Estimates for ideal, clean interfaces

According to surrogate r2SCAN+rVV10, Pm-3m FeNi3(110) on I4/mmm Th2N2Te(103) (remark: this method failed a lab check: work of separation) has an interfacial work of separation of 1.97 J/m².
At the surrogate r2SCAN+rVV10 level, Pnma NiSi(111) on P42/mnm MnF2(101) (remark: this method failed a lab check: work of separation) shows an interfacial work of separation of 0.9 J/m².
At the surrogate r2SCAN+rVV10 level, the Ag(111)–BaWO₄(101) (scheelite structure) interface (remark: this method failed a lab check: a work of adhesion's change between two substrates) shows an interfacial work of separation of 0.45 J/m².
At the surrogate r2SCAN+rVV10 level, P2/c ScNbO4(110) on Pm-3m CsCl(110) shows an interfacial work of separation of 0.43 J/m².
At the surrogate r2SCAN+rVV10 level, an α-GaGeTe(0001)/cubic LiCl(100) stack shows an interfacial work of separation of 0.22 J/m².
At the surrogate r2SCAN+rVV10 level, Pm-3m KTaO3(100) on R-3m NaN3(11-20) shows an interfacial work of separation of 0.29 J/m².
At the surrogate r2SCAN+rVV10 level, a monoclinic MoO₂(100)/tetragonal V₃B₂(100) stack shows an interfacial work of separation of 3.12 J/m².
At the surrogate r2SCAN+rVV10 level, a CsCl-type TbMg(100)/B2 NdCd(100) stack shows an interfacial work of separation of 2.53 J/m².
According to surrogate r2SCAN+rVV10, a cubic CoAl(110)/NaCl-type InTe(111) stack has an interfacial work of separation of 1.86 J/m².
At the surrogate r2SCAN+rVV10 level, a tetragonal Nb₅Se₄(110)/cubic Fe(111) stack shows an interfacial work of separation of 2.12 J/m².
At the surrogate r2SCAN+rVV10 level, an ε-GaSe(0001)/cubic BaF₂(111) stack shows an interfacial work of separation of 0.23 J/m².
At the surrogate r2SCAN+rVV10 level, a hexagonal Ti(0001)/cubic Laves phase LuIr₂(100) stack shows an interfacial work of separation of 4.99 J/m².
According to surrogate r2SCAN+rVV10, an orthorhombic Ir₃Si₄(100)/hexagonal Ru(101̄0) stack has an interfacial work of separation of 4.59 J/m².
At the surrogate r2SCAN+rVV10 level, a rhombohedral RbDyO₂(0001)/cubic ZnTe(110) stack shows an interfacial work of separation of 0.23 J/m².
According to surrogate r2SCAN+rVV10, a tetragonal Ba₂Nb₅O₉(001)/tetragonal Ir₃Si(001) stack has an interfacial work of separation of 2.28 J/m².
At the surrogate r2SCAN+rVV10 level, I4/mmm ZrAl3(001) on P63/m Nb3Te4(10-10) shows an interfacial work of separation of 1.46 J/m².
At the surrogate r2SCAN+rVV10 level, I4/mmm HfH2(101) on I-42m Cu2ZnGeSe4(001) (remark: this method failed a lab check: work of separation) shows an interfacial work of separation of 1.08 J/m².
According to surrogate r2SCAN+rVV10, a cubic CdTe(100)/cubic antiperovskite Na₃OCl(100) stack has an interfacial work of separation of 0.9 J/m².
At the surrogate r2SCAN+rVV10 level, a hexagonal Cr₂AlC(0001)/spinel ZnCr₂O₄(111) stack (remark: this method failed a lab check: work of separation) shows an interfacial work of separation of 2.55 J/m².
At the surrogate r2SCAN+rVV10 level, Pnma NiGe(001) on P6/mmm BaAg5(11-21) shows an interfacial work of separation of 2.03 J/m².
At the surrogate r2SCAN+rVV10 level, Immm Nb3B4(001) on Pm-3m YPd3(100) shows an interfacial work of separation of 4 J/m².
At the surrogate r2SCAN+rVV10 level, Re(0001) on MoB(110) (α-MoB structure) (remark: this method has passed no lab check, and failed one on pairs that react) shows an interfacial work of separation of 4.59 J/m².
At the surrogate r2SCAN+rVV10 level, a hexagonal Hf₅Ge₃(101̄0)/orthorhombic GeSe(001) stack (remark: this method failed a lab check: work of separation) shows an interfacial work of separation of 2.38 J/m².
According to surrogate r2SCAN+rVV10, a tetragonal V₃B₂(201)/tetragonal MnF₂(100) stack (remark: this method failed a lab check: work of separation) has an interfacial work of separation of 1.95 J/m².